Output of a DFT surrogate for materials that may not exist:

When RbAgZrSeS2 (P21/m) (at a temperature of 300 K) is calculated with ML-r²SCAN, the lattice thermal conductivity (c) is 0.98 W/(m K).
When CaBe2ZnS4 (I-42d) (at a temperature of 300 K) is calculated with ML-r²SCAN, the lattice thermal conductivity (c) is 4.2 W/(m K).